Compound	Space group	Case	Functional	Remark	Result
monoclinic F7KMnZr	#12	-	ML-r²SCAN+U and HSE06	-	static dielectric constant 10
orthorhombic SnTaTi2	#38	-	ML-r2SCAN	-	shear modulus 56 GPa
hexagonal AsCMg2	#194	-	ML-r2SCAN	-	bulk modulus 80 GPa
KNa4Ag3Cl12	Im-3	-	ML-HSE06	-	predicted band gap 0.0 eV
Hf2Zr2Al3Ir3W2	P1	W and Al on each other's sites, charge: 0	ML-r2SCAN	-	energy to exchange two nearby atoms 1.5 eV
orthorhombic LaP6Si2	#36	manganese at the phosphorus position, in the growth that favours it most	ML-r²SCAN with HSE06 band edges	further charges may be stable	formation energy with Fermi level in mid gap 2.1 eV
amorphous SiO2/HfO2 with an oxide layer of 75% Mo and 25% Ge	-	-	ML-r2SCAN	a learned potential made the glass; this method failed a lab check; the HfO2 is largely crystalline	threshold shift -0.20 V
Ba5ScS6	C2/m	(311) surface	ML-RPBE	-	adsorption energy of H by RPBE -0.1 eV
monoclinic ordered YSb0.25As0.5P0.25	#10	-	ML-r²SCAN+rVV10	-	shear modulus 54 GPa
Ag2InBS4	I-4	(102) surface	ML-r2SCAN	-	surface energy 0.4 J/m2
orthorhombic Mg9O20PaTi3U	#18	-	ML-HSE06	-	static dielectric constant 19
monolayer HfSe2 on Mg(0001)	-	-	ML-r²SCAN+rVV10 with HSE06 band edges	this method failed a lab check	electron barrier 0.2 eV